Estimates only: a machine-learned model predicted what each named method would give, and no value below is a calculation or measurement. Some random noise has been added.

For the impurity-modified work of separation for the In(101)/HfO2(100) (polar orthorhombic hafnia structure) boundary decorated with B at 1/4 monolayer coverage (remark: not checked against measurements), the surrogate r2SCAN value is 0.62 J/m².
As for the S interstitial located at the Si(001)/amorphous AlO1.29N0.14 boundary (remark: an idealized interface; a learned potential made the glass), the interface segregation energy (lowest-energy interface site minus semiconductor bulk site) with surrogate r2SCAN comes out at -2.42 eV.
Applied to the complex formed when an extra Cl atom between lattice sites joins a single In3V defect in Ge, surrogate HSE06 gives the capture energy (drop in energy on adding one neutral interstitial to the neutral cluster) as about 3.5 eV.
The surrogate HSE06 defect-defect binding energy for the nearest-neighbour configuration of Li occupying one Ge site and an extra Zn atom between lattice sites in germanium (remark: all defects neutral) is about 2.3 eV.
Surrogate r2SCAN predicts the dopant segregation energy for the Te-on-Ge substitution at the interface of Rh2Ge on Ge(111) (remark: an idealized interface) to be -2.20 eV.
Using surrogate r2SCAN, we find that the bulk-to-interface segregation energy for Na at an interstitial site at the interface between Ti2AlN (MAX phase) and Si(001) (remark: an idealized interface) is -1.05 eV.
Entry for the defect in germanium made by adding Mn at an interstitial site to a cluster of two Ga substituted next to a vacancy: surrogate HSE06 incremental binding energy (separate cluster and interstitial minus the combined complex, all neutral) = 3.1 eV.
Density functional theory with surrogate HSE06 puts the neutral complex binding energy for the nearest-neighbour configuration of the As_Si substitutional defect and a substitutional Mo atom in silicon at about 1.52 eV.
Note on the nearest-neighbour pair of a single Nb interstitial and S on the C sublattice in 3C-SiC: pair binding energy (energy of the isolated neutral defects minus that of the neutral pair) with surrogate HSE06 is 0.4 eV.
Turning to a cluster of one Te and three Al substituted next to a vacancy in silicon, the surrogate HSE06 total association energy (energy released when the vacancy and all dopants come together, all species neutral) amounts to 6.3 eV.
The surrogate HSE06 functional places the neutral-pair binding energy for the first-neighbour pair formed by an interstitial Fe atom and one Al atom in an interstitial position in zinc-blende CdTe at 2.0 eV.
Applied to the ScGe (CrB type)/Si(110) interface with the Ag_i defect (remark: an idealized interface), surrogate r2SCAN gives the bulk-to-interface segregation energy as about -2.00 eV.
